These calculated values have been blurred a little, so none is exact.

In approximate HSE06 (VASP, unrelaxed, k points: 4), the segregation energy from the bulk associated with Ga_Si at the a-Ni0.50Si0.50/Si contact (plane 3, site 3, 4 Si neighbours, sample 4) is about -0.3 eV.
Modelling the Al-for-Si substitution in layer 1 of a-Ti0.50(Si,Ge)0.50/Si0.5Ge0.5 interface sample 13 (site 1, NN: 2 Ge + 2 Si) with approximate HSE06 + spin-orbit coupling, one finds that the segregation energy from the bulk is -0.44 eV.
As for the Sn dopant occupying Si site 4 in plane 2 of an amorphous Ti0.50Si0.50 contact to Si (1 Ti and 4 Si nearest neighbors, sample 15), the segregation energy from the bulk with approximate r²SCAN (VASP, relaxed) comes out at -0.3 eV.
Within the approximate HSE06 + spin-orbit coupling approximation, the segregation energy from the bulk for the gallium dopant replacing silicon at film site 8, next to 7 Ti and 2 Si atoms, in sample 15 of an amorphous Ti0.50Si0.50 contact to silicon takes the value about -0.75 eV.
For the In-for-Si substitution in layer 3 of a-Ti0.33(Si,Ge)0.67/Si0.5Ge0.5 interface sample 4 (site 1, NN: 3 Ge + 1 Si), the approximate HSE06 + spin-orbit coupling segregation energy from the bulk is about -0.91 eV.
Modelling P for Ge in plane 4 (site 3, with 1 Ge and 3 Si as neighbours) at a contact of amorphous Ti0.50(Si,Ge)0.50 on Si0.5Ge0.5, sample 6 with approximate r²SCAN (VASP, relaxed), one finds that the segregation energy from the bulk is -0.5 eV.
For the In-for-Si substitution in layer 3 of a-Ti0.50(Si,Ge)0.50/Si0.5Ge0.5 interface sample 4 (site 1, NN: 3 Ge + 1 Si), we find the approximate HSE06 + spin-orbit coupling segregation energy from the bulk to be about -0.81 eV.
Method: approximate r²SCAN (Ansatz, on VASP's structure); property: segregation energy from the bulk; structure: the gallium dopant replacing silicon at film site 1, next to 2 Ti and 4 Si atoms, in sample 6 of an amorphous Ti0.50Si0.50 contact to silicon; value: about -0.8 eV.
Approximate HSE06 + spin-orbit coupling (Ansatz) segregation energy from the bulk for the P dopant occupying Si site 4 in plane 2 of an amorphous Ti0.50Si0.50 contact to Si (3 Ti and 3 Si nearest neighbors, sample 17): about -0.6 eV.
Note that the approximate r²SCAN (Ansatz, on VASP's structure, cells: 2) segregation energy from the bulk for As_Si at the a-Mo0.33Si0.67/Si contact (plane 4, site 1, 4 Si neighbours, sample 1) is -0.8 eV.
We consider As for Ge in the film (site 7, with 4 Ti and 1 Ge as neighbours) at a contact of amorphous Ti0.50Ge0.50 on Ge, sample 2, for which the approximate HSE06 + spin-orbit coupling segregation energy from the bulk is -1.6 eV.
Our approximate r²SCAN (VASP, relaxed) estimate of the segregation energy from the bulk for substitutional As on Si site 6, coordinated by 2 Ti, 2 Ge and 1 Si, in the amorphous layer at the Ti0.50(Si,Ge)0.50/Si0.5Ge0.5 interface (wide sample 6) is -1.47 eV.
[approximate r²SCAN (VASP, relaxed)] The segregation energy from the bulk for P for Si in plane 1 (site 1, with 2 Ti and 3 Si as neighbours) at a contact of amorphous Ti0.50(Si,Ge)0.50 on Si0.5Ge0.5, sample 16 is -1.36 eV.
At the approximate r²SCAN (Ansatz, unrelaxed) level, the segregation energy from the bulk for Al for Ge in plane 1 (site 3, with 2 Ti, 1 Ge and 2 Si as neighbours) at a contact of amorphous Ti0.33(Si,Ge)0.67 on Si0.5Ge0.5, sample 3 is -0.35 eV.
For the B-for-Si substitution on the amorphous side of the Ti0.33(Si,Ge)0.67/Si0.5Ge0.5 junction (sample 4, site 7, local environment: 4 Ti, 2 Ge, 2 Si), we find the approximate HSE06 + spin-orbit coupling segregation energy from the bulk to be about -0.7 eV.
